Estimated by a model fitted to DFT

compound & method & remark & ideal work of separation [J/m^2] \\
\hline
FeAl$_{3}$Si$_{2}$ (001) [Pbcn]/tantalum (100) [Im$\bar{3}$m] interface & estimated r2SCAN+rVV10 & - & 4.09 \\
triiron aluminide (110) [Fm$\bar{3}$m]/Bi$_{2}$OS$_{2}$ (001) [P4/nmm] interface & estimated r2SCAN+rVV10 & this method failed a lab check: work of separation & 2.09 \\
zirconia (110) [Fm$\bar{3}$m]/silver gallium telluride (110) [I$\bar{4}$2d] interface & estimated r2SCAN+rVV10 & - & 0.81 \\
tantalum disulfide (0001) [P6$_{3}$/mmc]/silver subfluoride (01$\bar{1}$1) [P$\bar{3}$m1] interface & estimated r2SCAN+rVV10 & - & 0.94 \\
beryllium (0001)/molybdenum disilicide (001) stack & estimated r2SCAN+rVV10 & this method has passed no lab check, and failed one on pairs that react & 2.43 \\
osmium (0001)/barium oxide (110) stack & estimated r2SCAN+rVV10 & this method failed a lab check: a work of adhesion's change between two substrates & 1.22 \\
lithium bromide (100) [Fm$\bar{3}$m]/barium telluride (100) [Fm$\bar{3}$m] interface & estimated r2SCAN+rVV10 & - & 0.27 \\
aluminum (111)/sodium oxide (110) stack & estimated r2SCAN+rVV10 & this method failed a lab check: a work of adhesion's change between two substrates & 1.41 \\
indium (101) [I4/mmm]/Nb$_{3}$S$_{4}$ (11$\bar{2}$0) [P6$_{3}$/m] interface & estimated r2SCAN+rVV10 & - & 0.83 \\
Ti$_{2}$InN (10$\bar{1}$0) [P6$_{3}$/mmc]/trinickel silicide (110) [Pm$\bar{3}$m] interface & estimated r2SCAN+rVV10 & - & 2.88 \\
Nb$_{3}$Si (110) [P4$_{2}$/n]/silica (10$\bar{1}$0) [P3$_{2}$21] interface & estimated r2SCAN+rVV10 & this method failed a lab check: work of separation & 3.6 \\
copper germanium telluride (010) [Imm2]/triiron aluminide (100) [Fm$\bar{3}$m] interface & estimated r2SCAN+rVV10 & - & 2.03 \\
niobium monoboride (010) [Cmcm]/Nb$_{3}$Si (100) [P4$_{2}$/n] interface & estimated r2SCAN+rVV10 & - & 4.15 \\
AgCu$_{2}$PS$_{4}$ (010) [Pmn2$_{1}$]/rubidium azide (100) [I4/mcm] interface & estimated r2SCAN+rVV10 & - & 0.41 \\
Pm-3m YAg(111) on I4/mmm WSi2(001) & estimated r2SCAN+rVV10 & - & 2.8 \\
KErTe$_{2}$ (10$\bar{1}$1) [R$\bar{3}$m]/AlInN$_{2}$ (110) [Pmc2$_{1}$] [wurtzite (10-10)] interface & estimated r2SCAN+rVV10 & - & 0.74 \\
Os(0001) on BiOCl(001) (matlockite structure) & estimated r2SCAN+rVV10 & this method failed a lab check: a work of adhesion's change between two substrates & 0.46 \\
TbHg (100) [Pm$\bar{3}$m]/Ti$_{2}$InN (0001) [P6$_{3}$/mmc] interface & estimated r2SCAN+rVV10 & - & 3.27 \\
platinum (111) [Fm$\bar{3}$m]/calcium (110) [Fm$\bar{3}$m] interface & estimated r2SCAN+rVV10 & - & 3.88 \\
rhodium (100) [Fm$\bar{3}$m]/LuRh$_{2}$ (111) [Fd$\bar{3}$m] interface & estimated r2SCAN+rVV10 & - & 4.71 \\
molybdenum (110) [Im$\bar{3}$m]/Ca$_{3}$PN (110) [Pm$\bar{3}$m] interface & estimated r2SCAN+rVV10 & this method failed a lab check: work of separation & 1.06 \\
lanthanum monoselenide (100) [Fm$\bar{3}$m]/SrTiN$_{2}$ (001) [P4/nmm] interface & estimated r2SCAN+rVV10 & this method failed a lab check: work of separation & 0.56 \\
yttrium disilicide (001) [I4$_{1}$/amd]/SrCaGe (001) [Pnma] interface & estimated r2SCAN+rVV10 & this method failed a lab check: work of separation & 1.33 \\
Ir$_{2}$Si (010) [Pnma]/Pd$_{5}$B$_{2}$ (100) [C2/c] interface & estimated r2SCAN+rVV10 & - & 3.79 \\